# Learned estimates of DFT results for real and hypothetical materials

Compound & Symmetry & Method & Work function [eV] \\
\hline
(112) monoclinic Al-Pd-In compound Al3Pd4In7 surface & C2/m, No. 12 & ML-r2SCAN+rVV10 & 4.33 \\